Estimates for ideal, clean interfaces

C49 ZrSi2 (021) on orthorhombic NbB (111) by estimated r2SCAN+rVV10 => work of interfacial separation 3.54 J m-2
hexagonal ZnS (10-10) [4H polytype] on orthorhombic SrZnO2 (100) by estimated r2SCAN+rVV10 => work of interfacial separation 0.68 J m-2
half-Heusler DyNiSb (110) on trigonal MgCl2 (0001) by estimated r2SCAN+rVV10 => work of interfacial separation 0.35 J m-2
tetragonal V8N (100) on rock-salt MgO (100) by estimated r2SCAN+rVV10 (remark: this method failed a lab check: work of separation) => work of interfacial separation 1.56 J m-2
I4/mcm CoSn2(100) on Pm-3m VRh3(110) by estimated r2SCAN+rVV10 => work of interfacial separation 4.31 J m-2
Im-3m W(110) on I4/mmm Na4OI2(001) by estimated r2SCAN+rVV10 (remark: this method failed a lab check: work of separation) => work of interfacial separation 0.46 J m-2
fcc Pd (110) on orthorhombic In4Te3 (010) by estimated r2SCAN+rVV10 (remark: this method failed a lab check: work of separation) => work of interfacial separation 2.07 J m-2
P4/nmm SrHCl(001) on I41/a BaMoO4(001) by estimated r2SCAN+rVV10 => work of interfacial separation 0.65 J m-2